Estimates, from a fitted model

Columns: ML-estimated band gap [eV]; ML-estimated formation energy [eV/atom]; ML-estimated linear thermal expansion coefficient [×10⁻⁶ K⁻¹]
Ba2N0.08Ag0.92Si3 = 0.24, -0.51, 13
Cs2Hg3Sn2S8 = 2.60, -0.67, 19
Cs2Co2As2Se5 = 1.23, -0.66, 24
Ba0.99Mg0.01ZrN2 = 1.95, -1.49, 10
Ca0.03Sr0.97HCl = 4.70, -1.80, 23
K2ZnGeSe4 = 2.48, -0.97, 28
Tl2Sn0.87Si0.13As2S6 = 1.74, -0.36, 19
Na4InBeP3 = 1.72, -0.51, 23
Ba3O0.6S1.4Se = 3.19, -2.47, 14
Sr2AlSbO6 = 4.39, -2.91, 9
CrNO4 = 2.98, -1.02, 17
scandium(III) selenide = 1.52, -1.91, 12
ZnHo1.94As0.06Se4 = 1.88, -1.69, 9
Li2Ga2SnS6 = 3.13, -1.00, 11
KEu3Rh2O8 = 1.65, -2.41, 10
Rb3Ag9(PSe4)4 = 1.98, -0.40, 18
KTlTe2 = 0.84, -0.62, 28
Cs3Bi0.6Sb1.4 = 0.50, -0.57, 33
CaLaClO2 = 5.46, -3.44, 14
Lu7Cl11O5 = 6.27, -3.07, 17
Sb0.45Bi0.55SeBr = 1.61, -0.49, 22
Sr10Ge16B6O51 = 5.27, -2.54, 9
Mg0.9Fe2.1O4 = 1.95, -2.09, 8
K6Ta0.6Cr3.4S25 = 1.55, -0.77, 24
PdN3 = 2.13, 0.64, 19
CdSb2S4 = 1.79, -0.41, 15
cubic B0.1Ga0.9As (F-43m) = 1.38, -0.35, 6.6
ScSmCaO4 = 5.43, -3.73, 10
Zr(CrO4)2 = 2.21, -2.19, 7.4
NiAsO3 = 3.40, -1.39, 11
CsMg0.94Fe0.06I3 = 3.40, -1.46, 33
BaLiCO3F = 6.67, -2.68, 19